A fitted model's guesses (not simulated directly):

When Cs2TiO3 (P-1, #2) is calculated with ML-r²SCAN, the incompressibility is 30.5 GPa.
When Ca2Ni3O8 (P4_332, #212) is calculated with ML-r2SCAN+U, the valence-band hole effective mass is 7.9 m_0.
When RuTiGa3 (P6_3/mmc, #194) is calculated with ML-r²SCAN, the predicted bandgap energy is 0.00 eV.
We ran ML-r2SCAN+rVV10 on amorphous Zr61Si28Hf11 oxynitride with 15% N (remark: a learned potential made the glass) and found that its density is 5.18 g/cm³.